Values estimated by a neural network for real and hypothetical materials:

According to ML-r²SCAN, quasi-harmonic to first order, LuAuO2 (R-3m) has an α_V/3 at room temperature (r2SCAN) of 2.7 10⁻⁶/K.

At the ML-DFT (r2SCAN) level, a neutral Vac_N center in NiGa35N36 (P3m1) (N-rich) shows a formation energy of 1.36 eV.

According to ML-r²SCAN+rVV10 with HSE06 band edges, a film of zirconium dodecaboride (110) (Fm-3m) on niobium iron antimonide (110) (F-43m) (remark: this method failed a lab check) has an E_c − E_F at the interface of 0.53 eV.

According to an ML model of an optimally tuned hybrid, Zn2GaSbN4 (Pm) has a predicted E_gap of 1.58 eV.

At the ML-HSE06+SOC level, an In0.6875Ga0.3125As0.5625P0.4375/Ga0.3125In0.6875As heterostructure, coherently strained to (001)-oriented InP (remark: this method failed a lab check) shows a valence-band edge of the first layer above that of the second layer of -0.20 eV.

According to ML-DFT (r2SCAN), CuCdAs2O7 (P-1) has a formation enthalpy of -1.28 eV/atom.

At the ML-r²SCAN+rVV10 level, bilayer VGeS3 (remark: this method failed a lab check) shows an energy per unit area required to separate the layers of 0.291 J m-2.

At the ML-DFT (r2SCAN) level, the (110) surface of AlIn2Ag3TeSe2O15 (C2/c) shows a surface energy σ of 0.57 J m-2.

According to ML-DFT (r2SCAN), Cs2AgO(NO3) (Pca21) (temperature: 300) has an isotopically pure average lattice thermal conductivity at room temperature (r2SCAN, BTE) of 0.52 W/m·K.

According to ML-r²SCAN+rVV10, without spin-orbit coupling, averaged at 300 K, over all directions, barium orthothiosilicate (P63/mmc) has an avg. m_h* of 1.00 m0.

According to ML-DFT (r2SCAN), NbAu2 deposited on InAlAs2 (001) has an interfacial energy σ of 1.00 J m-2.

According to ML-r²SCAN+rVV10, glassy Sr44.9Si3.4O51.7 (remark: a learned potential made the glass) has a ρ of 4.37 g/cm3.